Estimates, from a fitted model

Columns: ML-estimated temperature of fusion [K]; ML-estimated Debye temperature [K]; ML-estimated highest phonon frequency [cm⁻¹]
Bi₃Br₂₄I₆Ru = 433, 100, 250
C₄GaN₄Rb = 420, 160, 2300
CoSnW = 1551, 330, 270
BZr = 2499, 600, 650
GaIrSrTl = 1196, 180, 210
HTl = 379, 110, 970
CaCl₆Rb₄ = 997, 190, 220
Eu₃Ni₂Sn₇ = 1152, 220, 200
Br₂O₅ = 378, 220, 890
InTi = 1633, 340, 240
Co₂SiYb = 1609, 320, 350
TbK3F6 = 1297, 290, 460
TiHSeN = 1103, 320, 2000
GaSe₆Tb₃ = 1527, 230, 250
InIr₂ = 1775, 240, 220
Al₀.₀₈Ga₀.₉₂As = 1394, 340, 350
AsGe₂ = 895, 290, 260
Cr2Se = 1452, 290, 280
FeS₀.₉₉O₀.₀₁ = 1428, 300, 370
Ga₁₂Sb = 451, 240, 200
Ca0.76Sr0.24F2 (Fm-3m) = 1568, 460, 370
Sr₀.₇Ho₃Mg₀.₅SiS₆.₃ = 1707, 300, 470
As₄Se₁₃Te₁₂ = 567, 160, 240
As₂Na₆SbTm = 1240, 270, 230
HgTe₅Tm₂Zn = 1313, 170, 200
Br₆K₃La = 895, 150, 180
Bi18H15NS2 = 495, 130, 1300